Machine-learning estimates, not calculations

Task: estimate the ML-predicted HSE06 result for Te on O's site next to Y on Al's site in alpha-Al2O3 (remark: shallow levels aren't counted).
Answer: +4/+3 level relative to the VBM 0.66 eV

Q: What does ML-estimated HSE06 give for the O_i defect with one Co atom in an interstitial position as its nearest neighbour in monoclinic HfO2 (remark: shallow levels aren't counted)?
A: The ε(+1/0) above the valence band maximum is 2.02 eV.